Estimates, from a fitted model

For each compound: ML-estimated Youngs modulus [GPa]; ML-estimated modulus of compression [GPa]; ML-estimated Debye temperature [K]
Y4MgCd2In2Ge6: 101 73 280
Sm$_{2}$Co$_{2}$Si$_{2}$C: 174 126 380
Mn0.67Nb0.33C: 403 252 740
Al2Er2Mg: 96 64 300
Ti$_{6}$Ta$_{3.94}$V$_{0.06}$C$_{7}$N$_{3}$: 483 284 680
La$_{2}$Ho$_{2}$Lu$_{2}$Si$_{6}$O$_{21}$: 159 149 460
In$_{2}$(NiC)$_{3}$: 156 146 350
Sr0.05Ba0.95TiTeO6: 111 85 370
Ti$_{0.8}$Zr$_{0.2}$B$_{2}$: 555 245 1100
BaEuO$_{2}$: 112 86 300
Si0.999Sn0.001: 157 97 630
Ti$_{2.44}$Ni$_{2}$Pb$_{0.56}$: 146 140 330
ZrRh$_{9}$: 331 242 430
In$_{0.04}$Al$_{4.96}$Ni$_{4}$Pt: 178 165 410
Ti$_{0.16}$V$_{0.84}$C: 473 278 940
Mn0.16AlFe1.84B2: 265 166 680
Hf$_{0.3}$La$_{0.7}$C$_{0.967}$: 144 104 330
HfTiWC3: 480 285 610
BiLa$_{12}$Ru$_{5}$: 45.9 48.6 160
Ta1.83Ti6.17O0.02: 80 115 220
Nb$_{2.89}$Ge$_{1.11}$: 216 173 320
TbNa$_{2}$: 12.9 13.0 150
tetragonal Ca$_{2}$ZnO$_{4}$ [I4$_{1}$/amd, no. 141]: 135 114 470
Si0.6Ga0.4: 119 78 410
KYCl4: 22.0 19.2 200
Ho$_{2}$FeSi$_{2}$: 161 103 350
Zr$_{3}$InCN: 243 171 440
Au$_{2}$Se: 15.1 51 84
Ni$_{2}$MoB$_{4}$: 381 265 720
SnC: 226 139 460
titanium manganese carbide Ti0.0435MnC0.8265: 288 200 650
NbMo$_{2}$ClO$_{8}$: 60 39.0 300